# Values estimated by a neural network for materials that may not exist (not simulated directly)

FeNi8 (space group I4/mmm, tetragonal)
functional: ML-r2SCAN
estimated band gap: 0.0 eV

monolayer GaTe on In(001)
functional: ML-r2SCAN+rVV10
unrelaxed work of separation: 0.3 J/m²